However they are worded, all statements below give machine-learned estimates of the named method's results, not calculations or measurements. Some random noise has been added.

Evaluating the binding energy (drop in energy from two distant neutral defects to one neutral pair) for the first-neighbour pair formed by a single Ti atom replacing Si and substitutional Sb on the O site in ZrSiO4 with ML-estimated HSE06 gives 0.4 eV.
This section concerns Ta at a site normally held by W immediately neighbouring the Sr_W substitutional defect in monolayer WSe2 (remark: all defects neutral), whose defect-pair binding energy in ML-estimated HSE06 is 0.9 eV.
Entry for a single Sc interstitial with F at an interstitial site as its nearest neighbour in β-Ga2O3: ML-estimated HSE06 neutral binding energy (referenced to the two isolated neutral defects, positive if pairing is favoured) = 4.2 eV.
If ML-estimated HSE06 is used for As on the O sublattice immediately neighbouring a single Li atom replacing Sn in rutile SnO2, the resulting binding energy (drop in energy from two distant neutral defects to one neutral pair) is 6.9 eV.
ML-estimated HSE06 | a vacancy on the B sublattice in BAs after capturing one Nb atom in an interstitial position (remark: all defects neutral) | pairwise binding energy | about 3.42 eV
Within ML-estimated HSE06, the pair binding energy (neutral charge states, negative if unbound) for a pair of adjacent defects in Y2O3 (Ia-3) comprising the Co-on-Y substitution and Na at an interstitial site comes to 1.65 eV.
Within ML-estimated HSE06, the neutral binding energy (referenced to the two isolated neutral defects, positive if pairing is favoured) for the 1NN complex of one Sn atom in place of a host Hf atom with Mn at a site normally held by Hf in polar orthorhombic HfO2 comes to 0.5 eV.
